Estimates from a network trained on simulations (not calculations).

* Sc2Mn3RhSi4 [P2/c]: ML-r2SCAN meta-GGA estimated band gap 0.00 eV
* P-3m1 Mg3Sb2(0001) on P63mc ZnO(11-20): ML-r²SCAN+rVV10 with HSE06 band edges valence band offset of the film with respect to the substrate 2.53 eV